Machine-learning estimates, not calculations

HfZrO4 (Pc), Ti_Hf-W_Hf complex, an ordered alloy by estimated HSE06 (remark: shallow levels aren't counted) => 0/-1 charge-state transition energy above the VBM 3.75 eV
monoclinic HfO2, Li-on-Hf substitution directly beside one Co atom in an interstitial position by estimated HSE06 (remark: shallow levels aren't counted) => energy of the +2/0 transition below the conduction band bottom 4.53 eV
β-Si3N4, vacancy of N next to interstitial K by ML-predicted HSE06 => stabilization energy of the pair in v_N(0) + K_i(+1) → v_N–K_i(+1) 1.03 eV
GeO2 (P42/mnm), mobile interstitial S [-2], rutile by estimated r2SCAN => migration enthalpy 0.66 eV